Surrogate-model predictions

| Formula | Symmetry | System | Functional | Remark | Transition level below conduction band (0/-1) [eV] |
|---|---|---|---|---|---|
| monoclinic HfO2 | P21/c | complex of substitutional Ta on the Hf sublattice and a Cu_i interstitial | surrogate HSE06 | shallow levels aren't counted | 0.85 |